* Li2PdH2 (I4/mmm): ML-r2SCAN elastic constant C66 35 GPa
* Si0.96Zr0.04O1.714N0.19 glass: ML-r²SCAN with HSE06's shift (remark: a learned potential made the glass; this method failed a lab check) n (λ = 633 nm) 1.55
* C13H8F2O (C2/c): ML-r²SCAN + SOC SOC-induced spin-splitting parameter α (conduction band) 0.000 eV Å
* Ca3Mg3Pt (Cmcm): ML-r2SCAN interband contribution to ε2 at 5 eV 3.3